A fitted model's guesses for known or invented materials (not first-principles results).

[ML-r²SCAN and r²SCAN+rVV10] MgBeTe₂ in Pmn2₁: sub-gap reflectivity R = 0.18